Neural-network predictions for real and hypothetical materials (not simulated directly)

formula & functional & energy per unit interface area [J/m^2] \\
\hline
PdGa contact on Si (110), with segregated W & ML-DFT (r2SCAN) & 1.0 \\